Estimates, from a fitted model

Columns: ML-estimated band-gap energy [eV]; ML-estimated bulk modulus [GPa]; ML-estimated volume per atom [Å³]; ML-estimated Debye characteristic temperature [K]
Ba6Ga2Sn0.96Ge0.04Se11: 2.00, 35.2, 30.1, 190
Cs2.4K0.6LiMo2O8: 4.41, 24.7, 20.0, 220
Hg6N4PdCl6: 2.12, 34.1, 22.1, 140
In1 K1 Sn1 Te4: 1.17, 14.4, 37.4, 130
CeTl5Zn2N12O24: 2.78, 30.3, 13.84, 210
Ag1.7Na0.3Se: 0.68, 49.2, 21.5, 160
GaAs0.26P0.74: 2.12, 82, 20.8, 410
ordered Hg0.25Mg1.75O3: 3.36, 128, 10.47, 570
Zn0.96Ni0.04O: 3.32, 143, 11.94, 420
Ag0.96Na0.04I [P63mc]: 2.70, 24.3, 33.4, 100
SrBiSe2: 0.67, 43.5, 29.8, 190
Cs3 Dy1 Tb2 Te6 [C2/m]: 2.05, 28.0, 39.1, 160
Ag1 C3 O8 Sc1: 4.38, 55, 12.42, 360
BiOBr0.74I0.26: 2.01, 42.1, 21.9, 160
Na5Cr0.04NiS0.96O2: 1.76, 36.6, 18.98, 340
Fe1 Ge2 O6 Sb1: 2.36, 83, 13.08, 390
Li3CoH3C2SO4: 3.33, 36.2, 11.07, 400
Mg0.01Zn0.99S: 3.67, 76, 19.84, 340
HfO1.6Te0.4: 2.19, 113, 15.12, 320
Cr0.17Re0.83O2: 0.61, 245, 10.61, 500
Al1 In1 Mg1 S4: 3.28, 57, 21.7, 320
Al1 Mn2 O6 Ta1: 3.41, 174, 10.73, 510
Sc0.6Al0.4N [P63mc]: 3.08, 182, 10.99, 770
Cs2Hg9P4Se20: 1.97, 26.3, 28.1, 140